These calculated values have been blurred a little, so none is exact

## α-quartz SiO2, carbon replacing an oxygen atom next to phosphorus replacing a silicon atom
approximate HSE06 results
remark: C_O–P_Si(-1) is lower with its parts further apart; C_O–P_Si(-3) has rearranged away from the named sites; the host may rearrange around C_O–P_Si(-3); C_O–P_Si(-3) may not be converged; at or just beyond a band edge in HSE06
ε(-1/-3) above the valence band maximum: 7.69 eV

## baddeleyite-type HfO2, Sr_Hf-Ta_Hf pair
approximate HSE06 results
remark: the host may rearrange around Sr_Hf–Ta_Hf(+1); the host may rearrange around Sr_Hf(0)
fixed-charge binding energy for Sr_Hf(0) + Ta_Hf(+1) → Sr_Hf–Ta_Hf(+1): -0.04 eV

## hafnon, HfSiO4, missing Si atom
approximate HSE06 results
remark: v_Si(-4) may not be converged; v_Si can rearrange into a lower defect
ε(-1/-4) above the valence band maximum: 2.75 eV

## diamond cubic Si (Fd-3m), nearest-neighbour pair of Bi substituting for Si and one C atom in place of a host Si atom
approximate HSE06 results
ε(0/-1) − E_V: 1.31 eV

## β-Ga2O3, complex of Be on the Ga site and Cl at an O site
approximate HSE06 results
binding energy of the pair in charge state +2: 0.27 eV

## Hf0.5Zr0.5O2 in hafnia's polar orthorhombic form, with Hf and Zr in alternate (001) planes, Sc_Hf-Si_Hf complex
approximate HSE06 results
binding energy (positive if they attract) (between neutral defects): 0.52 eV

## diamond-cubic Ge (Fd-3m), nearest-neighbour configuration of substitutional Ga on the Ge site and S at a site normally held by Ge
approximate HSE06 results
complex binding energy for total charge +1: 1.13 eV

## zinc-blende SiGe (F-43m), vacancy on the Si site, an ordered alloy
approximate HSE06 results
energy of the 0/-1 transition above the valence band top: -0.04 eV

## 4H-SiC, H interstitial beside Sc replacing a Si atom
approximate HSE06 results
Fermi-level-dependent binding energy at the conduction band's bottom: -0.07 eV

## bixbyite Y2O3, Ca on the Y site next to a Si_Y substitution
approximate HSE06 results
binding energy for Ca_Y(-1) + Si_Y(+2) → Ca_Y–Si_Y(+1): 0.38 eV

## cubic In2O3, complex of N replacing an O atom and Si substituting for In
approximate HSE06 results
remark: the host may rearrange around N_O–Si_In(+2)
charge transition level (+3/+2) below the conduction band minimum: 1.63 eV

## hexagonal GaN, O_N substitutional defect and substitutional Si on the Ga site on neighbouring sites
approximate HSE06 results
pair binding energy for a Fermi level at the valence band's top: -0.65 eV

## rock-salt MgO, vacancy of Mg next to a vacancy of Mg
approximate HSE06 results
remark: v_Mg–v_Mg(0) can rearrange into a lower defect; the host may rearrange around v_Mg–v_Mg(0)
thermodynamic 0/-2 level above the valence band: 1.15 eV

## GaAs, substitutional N on the As sublattice diffusing with a As vacancy carrying total charge -1, zinc-blende
approximate r2SCAN results
remark: The lowest form's or the saddle's largest moves, in the smaller cell and then in HSE06, add up to over 0.8 Å, so HSE06's value is less sure
energy barrier for diffusion (excluding formation) (in all three dimensions): 2.45 eV

## wurtzite ZnO, Li on Zn's site next to a vacancy of O
approximate HSE06 results
remark: a level of Li_Zn(0) may be missing; Li_Zn probably holds its hole too weakly here
binding energy (Fermi level at the valence band's top): 1.62 eV

## orthorhombic Si2N2O, diffusing S interstitials carrying total charge -2
approximate r2SCAN results
kinetic barrier to long-range diffusion (along [0 0 1]): 1.3 eV

## crystalline InGaZnO4, with Ga and Zn ordered in rows, first-neighbour pair formed by the N-on-O substitution and substitutional F on the O site
approximate HSE06 results
+1/0 level below the conduction band minimum: 1.6 eV

## wurtzite BeO, B interstitial in charge state +3
approximate r2SCAN results
remark: r2SCAN's barrier changed by +0.32 eV from the smaller supercell to the larger, so it may not be converged in the cell's size
migration barrier (in all three dimensions): 1.81 eV

## zinc-blende GaP, O on P's site next to Te on P's site
approximate HSE06 results
energy lowering upon pairing, O_P(+1) + Te_P(+1) → O_P–Te_P(+2): -0.2 eV

## α-Al2O3, single N atom replacing O directly beside a single Al vacancy
approximate HSE06 results
remark: N_O–v_Al(+1) can rearrange into a lower defect; N_O–v_Al can rearrange into a lower defect
transition level above valence band (+1/0): 2.21 eV

## monoclinic ZrO2, N on O's site next to Ti on Zr's site
approximate HSE06 results
binding energy (positive if they attract) (Fermi level at mid-gap): 0.23 eV

## wurtzite AlN, Zn substituting for Al paired with Ge on the Al sublattice at nearest-neighbour distance
approximate HSE06 results
complex binding energy for total charge -2: 0.03 eV

## Ta, vacancy-assisted Mo on Ta sites (with V_Ta), bcc
approximate r2SCAN results
energy barrier for diffusion (excluding formation) (in all three dimensions): 1.52 eV

## diamond, As in place of one C atom
approximate HSE06 results
ε(+1/0) above the valence band maximum: 5.05 eV